Surrogate-model predictions

cubic Ca(110) on a hexagonal C(0001) substrate; ML-estimated r2SCAN+rVV10; work of separation 0.8 J m⁻²
Pbcn V2C(110) on P4/nmm LaCuOSe(100); ML-estimated r2SCAN+rVV10 (remark: this method failed a lab check: work of separation); work of separation 2.42 J m⁻²